Approximate values from a learned model for possibly hypothetical materials (not first-principles results).

Task: estimate the ML-r2SCAN+rVV10 result for a BeSe (100)/MnSb (10-10) junction, coincidence cell 2 (remark: this method failed a lab check).
Answer: interfacial work of separation 0.8 J m-2

Q: What does ML-r2SCAN+rVV10 give for an AgGaTe₂ (101)/hexagonal MoTe₂ (0001) junction, coincidence cell 2 (remark: this method failed a lab check)?
A: The interfacial work of separation is 0.2 J m-2.

Q: What does ML-r2SCAN+rVV10 give for P-3m1 ZrS2(0001) on I41/amd CaCrO4(100) (remark: this method failed a lab check)?
A: The interfacial work of separation is 0.3 J m-2.

Q: What does ML-r2SCAN+rVV10 give for a KCl (100)/NbSe₂ (0001) junction (remark: this method failed a lab check)?
A: The interfacial work of separation is 0.2 J m-2.

Q: What does ML-r2SCAN+rVV10 give for an YVO₄ (110)/HfSe₃ (001) junction (remark: this method failed a lab check)?
A: The interfacial work of separation is 0.3 J m-2.

Q: What does ML-r2SCAN+rVV10 give for a ZnAl₂O₄ (100)/Sr₂TiO₄ (001) junction (remark: this method failed a lab check)?
A: The interfacial work of separation is 2.0 J m-2.

Q: What does ML-r2SCAN+rVV10 give for a Ti₂AlN (0001)/ThTe (100) junction, coincidence cell 4 (remark: this method failed a lab check)?
A: The interfacial work of separation is 3.7 J m-2.

Q: What does ML-r2SCAN+rVV10 give for P63/mmc Ti2InN(0001) on Pmn21 Te2SO7(010) (remark: this method failed a lab check)?
A: The interfacial work of separation is 2.8 J m-2.

Task: estimate the ML-r2SCAN+rVV10 result for Pm-3m YMg(110) on I4/mmm SrO2(001) (remark: this method failed a lab check).
Answer: interfacial work of separation 6.9 J m-2

Task: estimate the ML-r2SCAN+rVV10 result for a NdMg₂ (100)/AgScO₂ (11-20) junction, coincidence cell 4 (remark: this method failed a lab check).
Answer: interfacial work of separation 2.5 J m-2

Q: What does ML-r2SCAN+rVV10 give for an AgI (111)B/Si (110) junction, coincidence cell 2 (remark: this method failed a lab check)?
A: The interfacial work of separation is 1.0 J m-2.

Task: estimate the ML-r2SCAN+rVV10 result for I4/mcm Ta2Ni(110) on I4/m Ga2Te5(100) (remark: this method failed a lab check).
Answer: interfacial work of separation 3.0 J m-2